Surrogate-model predictions for possibly hypothetical materials

Calculations on LaMn2Ge6N11 (P4bm) with ML-DFT-HSE06 yield a predicted bandgap of 2.68 eV. With ML-DFT-HSE06, we obtain for iron manganese fluoride (FeMnF7) (P21/c) a predicted bandgap of 4.04 eV. Calculations on francium yttrium rhenium iodide (Fr2Y2ReI9) (R-3m) with ML-DFT-HSE06 yield a predicted bandgap of 2.36 eV. With ML-G0W0 with spin-orbit coupling, we obtain for Rb2CeGa7Bi22Se46 (Cmc21) a predicted bandgap of 1.13 eV. With ML-DFT-HSE06, we obtain for rubidium potassium magnesium chloride (Rb3K3MgCl8) (R-3m) a predicted bandgap of 6.16 eV. With ML-DFT-HSE06, we obtain for In15Cu7Sn intermetallic (Pnma) a predicted bandgap of 0.00 eV. Calculations on Ti8CuIr2Ru14Rh7 (P3121) with ML-DFT-HSE06 yield a predicted bandgap of 0.00 eV. Calculations on C5H2Br2S3 (P21/c) with ML-DFT-HSE06 yield a predicted bandgap of 3.25 eV. Calculations on barium gold phosphide (BaAuP) (Pnma) with ML-DFT-HSE06 yield a predicted bandgap of 0.16 eV. With ML-DFT-HSE06, we obtain for C2H2K2Cl8O5 (Pnna) a predicted bandgap of 5.31 eV. With ML-DFT-HSE06, we obtain for FeGe2Te7Se (P3m1) a predicted bandgap of 0.00 eV. Calculations on vanadium tungsten telluride (VWTe4) (Cm) with ML-DFT-HSE06 yield a predicted bandgap of 0.00 eV. Calculations on C9H13N4NdO9 (P-1) with ML-DFT-HSE06 (remark: 4f levels left out) yield a predicted bandgap of 4.74 eV. With ML-HSEsol, we obtain for Ba5Si2N6 (P212121) a predicted bandgap of 2.43 eV. With ML-DFT-HSE06, we obtain for K8NbAg2BiTe2 (R3m) a predicted bandgap of 1.21 eV. Calculations on potassium bismuth protactinium sulfide (K2Bi2PaS6) (C2/m) with ML-DFT-HSE06 yield a predicted bandgap of 2.07 eV.